ML-B3LYP predicts that Au₂SrO₄ (I4₁/a, No. 88) has an ion-clamped dielectric constant of 5.34.
ML-DFT-r2SCAN predicts that TlNaBr₄ (P2₁/c, No. 14) has an ε∞ (r2SCAN) of 3.58.